## CoCuO4Si (F222)
ML-r²SCAN+U results
volume: 11.5 Å³/atom

## Au12Pt3Sb2Sn7Y9 (Amm2)
ML-r²SCAN results
volume: 22.2 Å³/atom

## As3InRh4 (Pm)
ML-r²SCAN results
volume: 16.1 Å³/atom

## Ti2PdCu (P63)
ML-r²SCAN results
volume: 15.0 Å³/atom